ML-r²SCAN predicts that Zn2Ge5N8 [#9] has an isochoric specific heat at 298 K of 0.423 J/(g K).

ML-r2SCAN+rVV10 predicts that TiSnO3 [#38] has a density of 5.43 g/cm³.

ML-r2SCAN+rVV10 shifted to the HSE06 gap predicts that InIrCl6 [#12] has a direct absorption at 589 nm of 0.0 per μm.

ML-r2SCAN+rVV10 predicts that Sr6Cu8Bi9Sb3Pd4 [#8] has a lead of parallel spins over the best other order of -1 meV per magnetic atom.

ML-r²SCAN predicts that W2Ni [#194] has a mean phonon frequency of 174 cm-1.

ML-r2SCAN+rVV10 with HSE06 band edges predicts that the Ca2SnO4 (101) [Pbam]/Si (110) [Fd-3m] interface has a conduction offset (film less substrate) of 0.41 eV.

ML-r²SCAN predicts that HfPS [Immm] has a hydrostatic bulk modulus of 119 GPa.

ML-r²SCAN predicts that CaCeNb2O8 [#5] has an electronic polarisability of 21.6 Å³ per formula unit.

ML-r²SCAN gives Pd2CrAl [#2] a wavelength (dip in reflectance) of 475 nm.

ML-r²SCAN predicts that Mg2Sn6Bi [#12] has a reflectance (633 nm) of 75.7 %.

ML-r²SCAN predicts that Y2MgSi2Sn12 [C2/m] has a reflectance (550 nm) of 69.8 %.

ML-r²SCAN gives Nd2GeS5 [#55] an elastic constant (C44) of 43.7 GPa.

ML-r²SCAN predicts that Sc4ZrAl5 [#123] has a Poisson ratio of 0.264.

ML-r²SCAN predicts that LaY2Ti3 [P4/mmm] has a plasmonic quality −ε1/ε2 at 633 nm of 0.21.

ML-r²SCAN gives Zr12Ni [R-3m] a largest atomic moment of 0.289 μB.

ML-r²SCAN predicts that BaNiIrSi2 [#119] has a states at Fermi level with spin-orbit coupling of 0.466 per eV per atom.